Values estimated by a neural network for real and hypothetical materials.

ML-r2SCAN with HSE06 band edges run on Cu3KTe2 (space group C2/m, monoclinic), Sb_Te, growth conditions most conducive to defect formation (remark: further charges may be stable) finished: E_form (EF at midgap) = 0.22 eV
ML-r2SCAN with HSE06 band edges run on MoLa6O12 (space group R-3, rhombohedral), O_i, growth conditions most conducive to defect formation (remark: further charges may be stable) finished: E_form (EF at midgap) = 1.53 eV
an ML model of the study of a defect (r2SCAN, against HSE06's band edges) run on In2O3 (space group C2/m, monoclinic), vanadium substitutional on In (remark: further charges may be stable) finished: ΔEf of the defect at midgap under optimal growth conditions for its formation = -1.23 eV
ML-r2SCAN with HSE06 band edges run on MgSiAsP (space group I212121), As on P's site, in the growth that favours it most (remark: further charges may be stable) finished: E_form (EF at midgap) = 0.04 eV
ML-r2SCAN with HSE06 band edges run on Bi3Ag2Co2Se3S6 (space group P-1, triclinic), V_S, growth conditions most conducive to defect formation (remark: further charges may be stable) finished: E_form (EF at midgap) = 0.74 eV
ML-r2SCAN with HSE06 band edges run on Cu2Mg11Sb8 (space group P-1, triclinic), Ti_Mg, growth conditions most conducive to defect formation (remark: further charges may be stable) finished: E_form (EF at midgap) = 1.17 eV
ML-r2SCAN with HSE06 band edges run on La3SeNS2 (space group C2/m, monoclinic), Mg_Se, growth conditions most conducive to defect formation (remark: further charges may be stable) finished: E_form (EF at midgap) = 0.75 eV
ML-r2SCAN with HSE06 band edges run on Nb2Ba4TeO12 (space group R3m, rhombohedral), Cl_O, growth conditions most conducive to defect formation (remark: further charges may be stable) finished: E_form (EF at midgap) = 2.05 eV
ML-r2SCAN with HSE06 band edges run on TaLuO4 (space group C2/c, monoclinic), Al_Ta, growth conditions most conducive to defect formation (remark: further charges may be stable) finished: E_form (EF at midgap) = 0.37 eV
ML-r2SCAN with HSE06 band edges run on MgGa2SiAs4 (space group I-42m), Mg vacancy, in the growth that favours it most (remark: further charges may be stable) finished: E_form (EF at midgap) = 1.57 eV
ML-r2SCAN+rVV10 with HSE06 band edges run on 2H ε-GaSe, N_Se, growth conditions most conducive to defect formation (remark: further charges may be stable) finished: E_form (EF at midgap) = 1.41 eV
ML-r2SCAN+rVV10 with HSE06 band edges run on MoSe2 (space group R3m, rhombohedral), F_Se, growth conditions most conducive to defect formation (remark: further charges may be stable) finished: E_form (EF at midgap) = 1.45 eV
ML-r2SCAN with HSE06 band edges run on CaZrGeO5 (space group P-1), Tm on Ca's site, in the growth that favours it most (remark: further charges may be stable) finished: E_form (EF at midgap) = -0.21 eV
ML-r2SCAN with HSE06 band edges run on Mg2Si2NP3 (space group C2), Al on Si's site, in the growth that favours it most (remark: further charges may be stable) finished: E_form (EF at midgap) = 0.99 eV
ML-r2SCAN with HSE06 band edges run on Sr7HfB6O18 (space group R-3, rhombohedral), F_O, growth conditions most conducive to defect formation (remark: further charges may be stable) finished: E_form (EF at midgap) = 0.56 eV
ML-r2SCAN with HSE06 band edges run on monoclinic MgBa2Si2O7, Sm_Ba, growth conditions most conducive to defect formation (remark: further charges may be stable) finished: E_form (EF at midgap) = -0.45 eV
ML-r2SCAN+rVV10 with HSE06 band edges run on Zr2P2Se6 (space group P21/c, monoclinic), S_Se, growth conditions most conducive to defect formation (remark: further charges may be stable) finished: E_form (EF at midgap) = 0.02 eV
ML-r2SCAN with HSE06 band edges run on In7Nb10YCa14O48 (space group Ama2, orthorhombic), Nb_i, growth conditions most conducive to defect formation (remark: further charges may be stable) finished: E_form (EF at midgap) = 4.22 eV
ML-r2SCAN+rVV10 with HSE06 band edges run on ZnLi2GeTe2S2 (space group Fmm2, orthorhombic), V_S, growth conditions most conducive to defect formation (remark: further charges may be stable) finished: E_form (EF at midgap) = 1.52 eV
ML-r2SCAN with HSE06 band edges run on Cu3PSe4 (space group I-42m, tetragonal), Rh_Se, growth conditions most conducive to defect formation (remark: further charges may be stable) finished: E_form (EF at midgap) = 2.24 eV
an ML model of the study of a defect (r2SCAN+rVV10, against HSE06's band edges) run on Cd7ZnSe8 (space group F-43m), interstitial H (remark: further charges may be stable) finished: ΔEf of the defect at midgap under optimal growth conditions for its formation = 1.41 eV
ML-r2SCAN with HSE06 band edges run on zircon (ZrSiO4), Co_Zr, growth conditions most conducive to defect formation (remark: further charges may be stable) finished: E_form (EF at midgap) = 1.91 eV
ML-r2SCAN with HSE06 band edges run on MgCN2 (space group P63/mmc, hexagonal), Li_i, growth conditions most conducive to defect formation (remark: further charges may be stable) finished: E_form (EF at midgap) = 1.20 eV
an ML model of the study of a defect (r2SCAN, against HSE06's band edges) run on AlBeAsSe (space group R3m, rhombohedral), Cu_Se (remark: further charges may be stable) finished: ΔEf of the defect at midgap under optimal growth conditions for its formation = 2.70 eV